a-C66Si34 (ρ = 2.116 g/cm³); ML-r2SCAN+rVV10 (remark: a learned potential made the glass; the potential biases the coordination); mean coordination: 3
a-Ge22As4Te45C29; ML-r2SCAN+rVV10 (remark: a learned potential made the glass); mean coordination: 3
amorphous Sb28Zr72; ML-r2SCAN+rVV10 (remark: a learned potential made the glass); mean coordination: 11
a-Zr52Se22In26; ML-r2SCAN+rVV10 (remark: a learned potential made the glass); mean coordination: 10
a-C90B6N4 (ρ = 3.162 g/cm³); ML-r2SCAN+rVV10 (remark: a learned potential made the glass; the potential biases the coordination); mean coordination: 4
a-W75H25 (ρ = 2.279 g/cm³); ML-r2SCAN+rVV10 (remark: a learned potential made the glass; the potential biases the coordination); mean coordination: 8
a-Ge56Sb20S24; ML-r2SCAN+rVV10 (remark: a learned potential made the glass); mean coordination: 3
amorphous Sb13Se59Te28; ML-r2SCAN+rVV10 (remark: a learned potential made the glass); mean coordination: 2
Ti42Sn58 amorphous alloy; ML-r2SCAN+rVV10 (remark: a learned potential made the glass); mean coordination: 9
amorphous Ge18Sb22Te31Se29; ML-r2SCAN+rVV10 (remark: a learned potential made the glass); mean coordination: 3
a-Si40H40N20 (ρ = 2.305 g/cm³); ML-r2SCAN+rVV10 (remark: a learned potential made the glass; the potential biases the coordination); mean coordination: 4
amorphous Co35B33Ga11Si21; ML-r²SCAN (remark: a learned potential made the glass); mean coordination: 10
amorphous Ni45Si49B6 at 2.400 g/cm³; ML-r2SCAN+rVV10 (remark: a learned potential made the glass; the potential biases the coordination); mean coordination: 6
a-Ge47Sb24As13Se16; ML-r2SCAN+rVV10 (remark: a learned potential made the glass); mean coordination: 3
a-Sb24Te76; ML-r2SCAN+rVV10 (remark: a learned potential made the glass); mean coordination: 3
a-P44Mo45N11 (ρ = 2.727 g/cm³); ML-r2SCAN+rVV10 (remark: a learned potential made the glass; the potential biases the coordination); mean coordination: 5